Surrogate-model predictions

zinc-blende CdTe (F-43m), Si on Cd's site next to interstitial C
functional: surrogate HSE
remark: shallow levels aren't counted
charge-state transition level (2+/0) under the CBM: 0.42 eV

diamond cubic Si (Fd-3m), Al on Si's site next to a vacancy of Si
functional: ML-estimated HSE
remark: shallow levels aren't counted
charge-state transition level (-/2-) under the CBM: 0.06 eV

bixbyite O3Sc2, copper–magnesium defect pair (Cu_{i}–Mg_{Sc})
functional: surrogate HSE
remark: shallow levels aren't counted
charge-state transition level (+/0) under the CBM: 2.95 eV

alpha-quartz O2Si, vacancy–potassium defect pair (v_{O}–K_{Si})
functional: surrogate HSE
remark: shallow levels aren't counted
charge-state transition level (-/2-) under the CBM: 2.72 eV

alpha-Al2O3, yttrium–lutetium defect pair (Y_{Al}–Lu_{Al})
functional: ML-estimated HSE
remark: shallow levels aren't counted
charge-state transition level (0/-) under the CBM: 0.25 eV

ordered Hf0.5Zr0.5O2 (Pc, monoclinic), potassium–titanium defect pair (K_{i}–Ti_{Hf}), an ordered alloy
functional: ML-estimated HSE
remark: shallow levels aren't counted
charge-state transition level (+/0) under the CBM: 2.14 eV

monoclinic HfO2, tin–phosphorus defect pair (Sn_{Hf}–P_{Hf})
functional: ML-estimated HSE
remark: shallow levels aren't counted
charge-state transition level (3-/5-) under the CBM: 0.27 eV

wurtzite BeO, phosphorus–nitrogen defect pair (P_{Be}–N_{O})
functional: ML-HSE
remark: shallow levels aren't counted
charge-state transition level (2-/4-) under the CBM: 0.69 eV

2H-Se2W (P63/mmc, hexagonal), titanium–arsenic defect pair (Ti_{W}–As_{Se})
functional: ML-HSE
remark: shallow levels aren't counted
charge-state transition level (0/-) under the CBM: 1.24 eV

m-O2Zr, nitrogen–nitrogen defect pair (N_{i}–N_{O})
functional: ML-estimated HSE
remark: shallow levels aren't counted
charge-state transition level (2+/+) under the CBM: 3.09 eV

molybdenite (MoS2) (P63/mmc, hexagonal), potassium–fluorine defect pair (K_{i}–F_{S})
functional: surrogate HSE
remark: shallow levels aren't counted
charge-state transition level (+/0) under the CBM: 0.66 eV

rutile TiO2 (P42/mnm), F on O's site next to Mo on Ti's site
functional: ML-HSE
remark: shallow levels aren't counted
charge-state transition level (2+/+) under the CBM: 0.6 eV

wurtzite OZn (P63mc, hexagonal), zinc–tantalum defect pair (Zn_{i}–Ta_{Zn})
functional: surrogate HSE
remark: shallow levels aren't counted
charge-state transition level (2+/+) under the CBM: 0.29 eV

cubic In2O3, strontium–silicon defect pair (Sr_{In}–Si_{In})
functional: ML-predicted HSE
remark: shallow levels aren't counted
charge-state transition level (+/0) under the CBM: 1.92 eV